| compound | symmetry | theory | shear modulus [GPa] |
|---|---|---|---|
| Lu2Ir3Sn5 | Ibam | ML-r²SCAN | 39.0 |
| sodium plutonium vanadium sulfide (Na3PuV2S6) | C2/m, #12 | ML-r²SCAN | 33.5 |